ML estimates for materials that may not exist.

Crystal & Symmetry & Case & Functional & Remark & Result \\
\hline
BaF7Ta & P21/m & K_Ba, in the growth limit that most favours this defect & ML-r²SCAN with HSE06 band edges & further charges may be stable & formation energy (E$_{F}$ = E$_{g}$/2) -0.69 eV \\
InP$_{0.6875}$As$_{0.3125}$/Al$_{0.5625}$In$_{0.4375}$As, strained to InAs (001) & - & - & ML-HSE06 + SOC & this method failed a lab check & VBO (first layer relative to the second layer) -0.05 eV \\
GaTiPtCu & F-43m, cubic & - & ML-r²SCAN & - & heat of formation -0.59 eV/atom \\
amorphous SiO2/HfO2 with an oxide layer of Ce, at 10.9×10¹⁴ cations/cm² & - & - & ML-r²SCAN & a learned potential made the glass; this method failed a lab check; the HfO2 is largely crystalline & V$_{t}$ shift -0.486 V \\
PtTa$_{2}$Bi & Cmcm, orthorhombic & - & ML-r²SCAN & - & plasma energy ħω_p 3.55 eV \\
ordered Cd$_{0.125}$Zn$_{0.875}$Se & F-43m, cubic & nitrogen replacing selenium ($\mathrm{N_{Se}}$) & ML-r²SCAN with HSE06 band edges & further charges may be stable & transition level ε(0/−) measured from the VBM 0.09 eV \\
amorphous TaAlP (atomic ratio Ta:Al:P = 71:23:6) & - & - & ML-r²SCAN & a learned potential made the glass & formation energy per atom (E$_{form}$) -0.11 eV/atom \\
Cu$_{2}$Ca$_{3}$Br$_{8}$ & C2/m, monoclinic & - & ML-HSE06 & - & predicted E$_{g}$ 4.20 eV \\
Ca$_{2}$Sn(AsO$_{4}$)$_{2}$ (001) & C2/m, monoclinic & - & ML-r²SCAN+rVV10 & - & valence band maximum below the vacuum level 6.25 eV \\
amorphous Co75Ta16Zr9 & - & - & ML-r²SCAN & a learned potential made the glass; the modulus is about 15% above a fully relaxed glass's & Young's modulus 152 GPa \\
IrSn$_{2}$/CdSe(0001) contact & - & - & ML-r²SCAN & - & interfacial energy per unit area (γ$_{int}$) 0.71 J/m^2 \\
Ti$_{9}$Ga$_{2}$SiB$_{21}$W$_{3}$ & P4/mmm, tetragonal & - & ML-r²SCAN & - & predicted E$_{g}$ 0.00 eV \\
ScCO$_{3}$ & C2/c, monoclinic & - & ML-HSE06 & - & ε$_{inf}$ 3.34 \\
amorphous Al–Si–Zr–O (25.6 at.% Al, 9.8 at.% Si, 2.3 at.% Zr and 62.4 at.% O) & - & - & ML-r²SCAN+rVV10 & a learned potential made the glass & Young's modulus 125 GPa \\
amorphous Nb–Ti–Bi–O (11.9 at.% Nb, 10.9 at.% Ti, 10.2 at.% Bi and 66.9 at.% O) & - & - & ML-r²SCAN+rVV10 & a learned potential made the glass & volumetric mass density 5.81 g/cc \\
amorphous Si–Sr–B–O–N (25.2 at.% Si, 12.8 at.% Sr, 3.3 at.% B, 39.9 at.% O and 18.8 at.% N) & - & - & ML-r²SCAN with HSE06's shift & a learned potential made the glass; this method failed a lab check & predicted E$_{Tauc}$ 5.13 eV \\